Task: estimate the ML-r2SCAN result for trigonal Rb3MgTiBr9 [P-31m].
Answer: rigidity modulus 7.4 GPa

Task: estimate the ML-r²SCAN+rVV10 result for orthorhombic Ba2Hg5Sn3 [Ibam].
Answer: rigidity modulus 15.8 GPa

Q: What does ML-r2SCAN give for hexagonal Zr10Ga2Si3Sn3 [P6_3/mcm]?
A: The rigidity modulus is 80 GPa.

Q: What does ML-r2SCAN give for cubic AgInSc4Ti8 [F-43m]?
A: The rigidity modulus is 36.1 GPa.

Q: What does ML-r²SCAN+D4 give for As2O5 [Pmmn]?
A: The rigidity modulus is 55 GPa.

Q: What does ML-r2SCAN give for Ni6ZnLi8 [R-3]?
A: The rigidity modulus is 33.9 GPa.

Task: estimate the ML-r²SCAN+rVV10 result for trigonal CsKPbF6 [P312].
Answer: rigidity modulus 7.3 GPa

Task: estimate the ML-r²SCAN+rVV10 result for orthorhombic CeY7PaTe6 [Pmm2].
Answer: rigidity modulus 35.8 GPa